ML estimates for real and hypothetical materials.

crystal; theory; remark; separation work [J/m²]
P63/mmc Cr2AlC(0001)/I-42m Cu2ZnSiTe4(001) interface; ML-r2SCAN+rVV10; this method failed a lab check; 2.5
P42/mnm TiO2(110)/I4/mcm TlInSe2(110) interface; ML-r2SCAN+rVV10; this method failed a lab check; 0.3
I41/amd Mg2NF(001)/R-3m SrNiF6(11-20) interface; ML-r2SCAN+rVV10; this method failed a lab check; 1.6
Imma Zn2SnO4(101) [spinel (111)] on C2/m AlNbO4(001); ML-r2SCAN+rVV10; this method failed a lab check; 1.0
P-3m1 TiS2(0001)/Cmc21 Sr2Nb2O7(010) interface; ML-r2SCAN+rVV10; this method failed a lab check; 0.3
P42/mnm CrO2(100)/P63/mmc Ru(10-11) interface, coincidence cell 3; ML-r2SCAN+rVV10; this method failed a lab check; 3.0
Immm V3B4(112)/P-62m SrP(10-10) interface; ML-r2SCAN+rVV10; this method failed a lab check; 2.0
P4/mmm TiAlN2(001) [rock salt (100)] on P63/mmc Li3As(0001); ML-r2SCAN+rVV10; this method failed a lab check; 1.0
F-43m BeSe(110)/C2/c ZrMo2O8(001) interface; ML-r2SCAN+rVV10; this method failed a lab check; 0.7
P63/m Ti3Se4(10-10)/P63/mmc Mg(0001) interface, coincidence cell 2; ML-r2SCAN+rVV10; this method failed a lab check; 1.0
P4mm PbTiO3(100)/P41212 TeO2(101) interface; ML-r2SCAN+rVV10; this method failed a lab check; 1.0
P4/mmm TiAl(110) on P63/mmc CrSb(10-11), fit 4; ML-r2SCAN+rVV10; this method failed a lab check; 2.7
P4/nmm LaCuOSe(101)/Pnma Ca3SiO(001) interface; ML-r2SCAN+rVV10; this method failed a lab check; 1.2
I4/mmm In(110) on P42/mnm Ti2N(110); ML-r2SCAN+rVV10; this method failed a lab check; 3.2
R-3 MgPSe3(0001)/Fm-3m Rb2O(111) interface; ML-r2SCAN+rVV10; this method failed a lab check; 0.3
P42/mnm RuO2(110)/Pm-3m SrTiO3(100) interface; ML-r2SCAN+rVV10; this method failed a lab check; 1.6